# Learned estimates of DFT results for possibly hypothetical materials (not calculations)

## GaSiS (space group R-3m), at 300 K
ML-r2SCAN+rVV10 results
median phonon scattering time for heat-carrying modes: 36.9 ps

## Ca2Fe8Ga3MnSr2 (space group #146)
ML-DFT (r2SCAN) results
maximum plasma energy ħω_p: 2.13 eV